Machine-learning estimates, not calculations

crystal & functional & remark & result \\
\hline
TiTc (110) [Pm$\bar{3}$m]/NbP (001) [I4$_1$md] interface & ML-r2SCAN+rVV10 & - & work per unit area to separate the interface into two free surfaces 4.46 J/m^2 \\
Cu$_3$Au (111) [Pm$\bar{3}$m]/NiMnSb (111) [F$\bar{4}$3m] interface & ML-r2SCAN+rVV10 & - & work per unit area to separate the interface into two free surfaces 2.8 J/m^2 \\
HfGe$_2$ (010) [Cmcm]/TaN (10$\bar{1}$1) [P$\bar{6}$2m] interface & ML-r2SCAN+rVV10 & - & work per unit area to separate the interface into two free surfaces 3.06 J/m^2 \\
Sb (0001)–rutile-type OsO$_2$ (110) interface & ML-r2SCAN+rVV10 & this method has passed no lab check, and failed one on pairs that react & reversible work per unit area to separate the interface into two free surfaces 1 J/m^2 \\
GaSb (100) [F$\bar{4}$3m]/NaRhO$_2$ (10$\bar{1}$4) [R$\bar{3}$m] interface & ML-r2SCAN+rVV10 & - & work per unit area to separate the interface into two free surfaces 1.34 J/m^2 \\
HfGe$_2$ (001) [Cmcm]/GaP (110) [F$\bar{4}$3m] interface & ML-r2SCAN+rVV10 & this method failed a lab check: work of separation & work per unit area to separate the interface into two free surfaces 1.1 J/m^2 \\
NdCd (110) [Pm$\bar{3}$m]/BaGeF$_6$ (11$\bar{2}$0) [R$\bar{3}$m] interface & ML-r2SCAN+rVV10 & this method failed a lab check: work of separation & work per unit area to separate the interface into two free surfaces 0.84 J/m^2 \\
Ta$_2$Ni (101) [I4/mcm]/Li (100) [Im$\bar{3}$m] interface & ML-r2SCAN+rVV10 & - & work per unit area to separate the interface into two free surfaces 2.65 J/m^2 \\
Ni (111) [Fm$\bar{3}$m]/PbTiO$_3$ (210) [P4mm] interface & ML-r2SCAN+rVV10 & this method failed a lab check: work of separation & work per unit area to separate the interface into two free surfaces 1.62 J/m^2 \\
I4/m Ta4N5(001) on I4/mmm CaO2(001) & ML-r2SCAN+rVV10 & this method failed a lab check: work of separation & work per unit area to separate the interface into two free surfaces 4.36 J/m^2 \\
TiN (001)–V-terminated 211 MAX-type V$_2$AlC (0001) interface & ML-r2SCAN+rVV10 & this method has passed no lab check, and failed one on pairs that react & reversible work per unit area to separate the interface into two free surfaces 3.14 J/m^2 \\
In (101)–Si-terminated FeSi-type CoSi (111) interface & ML-r2SCAN+rVV10 & this method has passed no lab check, and failed one on pairs that react & reversible work per unit area to separate the interface into two free surfaces 2.21 J/m^2 \\
Fm-3m Cu(100) on P2/c InNbO4(010) & ML-r2SCAN+rVV10 & this method failed a lab check: work of separation & work per unit area to separate the interface into two free surfaces 1.34 J/m^2 \\
I41/amd Sn(100) on Fd-3m Si(100) & ML-r2SCAN+rVV10 & this method failed a lab check: work of separation & work per unit area to separate the interface into two free surfaces 1.55 J/m^2 \\
Hf (0001)–Si$_3$N$_4$ (10$\bar{1}$0) (β-silicon nitride type) interface & ML-r2SCAN+rVV10 & this method failed its lab check & reversible work per unit area to separate the interface into two free surfaces 3.27 J/m^2 \\
Li$_2$Se (111) [Fm$\bar{3}$m]/InTaO$_4$ (010) [P2/c] interface & ML-r2SCAN+rVV10 & - & work per unit area to separate the interface into two free surfaces 0.77 J/m^2 \\
Cu (111) [Fm$\bar{3}$m]/LaNi$_2$ (100) [Fd$\bar{3}$m] interface & ML-r2SCAN+rVV10 & - & work per unit area to separate the interface into two free surfaces 2.98 J/m^2 \\
ThNi$_2$ (10$\bar{1}$0) [P6/mmm]/Hf$_5$Si$_3$ (10$\bar{1}$0) [P6$_3$/mcm] interface & ML-r2SCAN+rVV10 & - & work per unit area to separate the interface into two free surfaces 4.84 J/m^2 \\
SiO$_2$ (100) [P4$_1$2$_1$2]/ZrO$_2$ (100) [P4$_2$/nmc] interface & ML-r2SCAN+rVV10 & - & work per unit area to separate the interface into two free surfaces 2.75 J/m^2 \\
Pm-3m Cu3Au(111) on Pnma Sr2Si(010) & ML-r2SCAN+rVV10 & this method failed a lab check: work of separation & work per unit area to separate the interface into two free surfaces 2.01 J/m^2 \\
ZrSiSe (001) [P4/nmm]/TeO$_3$ (01$\bar{1}$2) [R$\bar{3}$c] interface & ML-r2SCAN+rVV10 & this method failed a lab check: work of separation & work per unit area to separate the interface into two free surfaces 1.12 J/m^2 \\
NiMnSb (111) [F$\bar{4}$3m]/Ba$_2$ZnBi$_2$ (110) [Ibam] interface & ML-r2SCAN+rVV10 & this method failed a lab check: work of separation & work per unit area to separate the interface into two free surfaces 1.11 J/m^2 \\
Ag (110) [Fm$\bar{3}$m]/PtGeSe (010) [Pca2$_1$] interface & ML-r2SCAN+rVV10 & this method failed a lab check: work of separation & work per unit area to separate the interface into two free surfaces 1.32 J/m^2 \\
Pm-3n Mo3Si(100) on Cmcm TiSi2(010) & ML-r2SCAN+rVV10 & - & work per unit area to separate the interface into two free surfaces 4.74 J/m^2 \\